Surrogate-model predictions

When Fd-3m SrPd2(100) on P63/mmc Co(0001) is calculated with surrogate r2SCAN+rVV10, the ideal work of separation (W_sep) is 2.5 J/m^2.

We ran surrogate r2SCAN+rVV10 on P6/mmm TaB2(0001)/R-3m RbHoS2(0001) (remark: this method failed a lab check: work of separation) and found that its ideal work of separation (W_sep) is 0.4 J/m^2.

We ran surrogate r2SCAN+rVV10 on R3m NiS(11-20)/Pnma ZrGe(010) and found that its ideal work of separation (W_sep) is 2.1 J/m^2.

We ran surrogate r2SCAN+rVV10 on Cmcm Nb2B3(010)/Fm-3m Li2S(111) (remark: this method failed a lab check: work of separation) and found that its ideal work of separation (W_sep) is 1.4 J/m^2.